Machine-learning estimates, not calculations

A-La2O3, F interstitial and C occupying one O site side by side by ML-estimated HSE06 => stabilization energy of the pair in C_O(+4) + F_i(-1) → C_O–F_i(+3) 1.69 eV